Compound; Space group; Functional; Result
Zr2TaSi6 (zirconium tantalum silicide); P6/mmm, #191; ML-r²SCAN; ω_p 4.63 eV
HfScTi2Ge5 (hafnium scandium titanium germanide); I4/mmm, #139; ML-r²SCAN, from the Fermi surface; direction-averaged plasma frequency 3.16 eV
Co3ZnO (cobalt zinc oxide); Pm-3m, #221; ML-r²SCAN; ω_p 3.18 eV
Sc-Mn-Ga compound Sc2MnGa3; R3m, #160; ML-r²SCAN; ω_p 2.65 eV
Pb8Hg2Ga2InO2; Cm, #8; ML-r²SCAN; ω_p 3.38 eV
Ca-Pd-Cu-Ga compound Ca2Pd3CuGa4; P-4m2, #115; ML-r²SCAN; ω_p 5.29 eV
La-Au-Sn compound La2Au2Sn; P4/mbm, #127; ML-r²SCAN; ω_p 3.69 eV
Sr-Cu-Ga compound Sr2Cu5Ga4; Fmmm, #69; ML-r²SCAN; ω_p 4.12 eV
U4In2O (uranium indium oxide); I4/mmm, #139; ML-r²SCAN; ω_p 2.19 eV
Sc-Mg-Co compound Sc4Mg3Co2; P2/m, #10; ML-r²SCAN; ω_p 2.47 eV
LaCu2OGa; I-4m2, #119; ML-r²SCAN; ω_p 4.66 eV
AgZn3ZrMg6Y5; P63mc, #186; ML-r²SCAN; ω_p 2.15 eV
Mg-Pt-Au-Zn compound Mg3PtAu2Zn3; P-62m, #189; ML-r²SCAN; ω_p 6.00 eV
Au5Pd2Ni2V4La4N5; P4/nmm, #129; ML-r²SCAN; ω_p 2.68 eV
Ca2PdPtP4 (calcium palladium platinum phosphide); Amm2, #38; ML-r²SCAN; ω_p 4.03 eV
Rh3Pt3Ir2MoCr4; C2/m, #12; ML-r²SCAN; ω_p 3.52 eV
Pt-Zn-Al compound Pt5Zn4Al; P4/mmm, #123; ML-r²SCAN; ω_p 6.94 eV
Ta2Ru5Si (tantalum ruthenium silicide); Pbam, #55; ML-r²SCAN; ω_p 3.10 eV
Hf-Pt-Cu-Zn compound Hf3PtCu2Zn3; P-62m, #189; ML-r²SCAN; ω_p 3.59 eV
Ca-Ce-Y-Pd compound Ca2Ce3YPd4; P-4m2, #115; ML-r²SCAN; ω_p 2.14 eV
Ti4CN3; I4/mmm, #139; ML-r²SCAN; ω_p 6.24 eV
V2RuGe (vanadium ruthenium germanide); P21/m, #11; ML-r²SCAN; ω_p 3.15 eV
Sn-Mg-Ag-Zn compound Sn3Mg3AgZn2; P-62m, #189; ML-r²SCAN; ω_p 5.34 eV
Ni3Ga2Ge; Pmma; ML-r²SCAN; ω_p 5.12 eV
BeZn23P3Pd3Rh6; P-3m1, #164; ML-r²SCAN; ω_p 3.84 eV
Mo-Re-Os compound MoRe6Os; P-6m2, #187; ML-r²SCAN; ω_p 5.98 eV
SrCaCuGe3; Fmmm; ML-r²SCAN; ω_p 1.87 eV
Sc-Zr-Ag-Cd compound Sc2ZrAg2Cd; P4/mmm, #123; ML-r²SCAN; ω_p 3.83 eV
Ba-Rh-Ga compound Ba3Rh2Ga3; Pnma, #62; ML-r²SCAN; ω_p 2.06 eV
Y4SbC2S; P-6m2, #187; ML-r²SCAN; ω_p 3.03 eV
Sc-In-Sn compound Sc6InSn; P-4m2, #115; ML-r²SCAN; ω_p 2.43 eV
Ho-Mn-Ga-Sn compound HoMn14Ga3Sn16; P2/m, #10; ML-r²SCAN; ω_p 2.72 eV